Estimates, from a fitted model

For each compound: ML-estimated bandgap [eV]; ML-estimated melting point [kelvins]; ML-estimated thermal conductivity [W m⁻¹ K⁻¹]
Al0.1Ga1.9O3 [C2/m, #12] = 4.97, 1960, 10.2
Ag3SI0.6Br0.4 = 1.01, 928, 0.235
Na2LaDySe4 = 2.84, 1618, 1.82
Al6In2CO14 = 5.68, 1824, 3.37
Na1.84Cu1.16AsS4 = 1.92, 810, 1.16
EuAgPSe4 = 2.01, 1017, 0.81
Cu2AsSe5 = 1.01, 715, 1.80
Pb0.57Ge0.43Se = 0.71, 945, 0.59
CdSe0.18Te0.82 = 1.41, 1339, 2.25
GaP4Se8 [F-43m, #216] = 1.83, 719, 1.39
Sr(HoS2)2 [I-42d, #122] = 2.90, 1937, 1.75
Ga2MoO6 = 3.04, 1488, 6.2
BaEu0.92Nd0.08Ti2O6 = 2.22, 1972, 2.27
Ca2BeP2 = 1.82, 1669, 3.42
KV2InO7 = 2.83, 1261, 2.20
Ba1.7Ca0.3VH2CO7 = 2.60, 1182, 1.32